Estimates for ideal, clean interfaces

When Pmmn TaNi3(010) on I4/mcm Co2B(110) is calculated with estimated r²SCAN+rVV10, the work of separation is 4.97 J m-2.
We ran estimated r²SCAN+rVV10 on tetragonal Si3Ge(112) [diamond structure (110)] with a cubic MgSe2(110) overlayer and found that its work of separation is 1.4 J m-2.